According to ML-r2SCAN+rVV10, PoS [P3221] has a B0 of 23.2 GPa.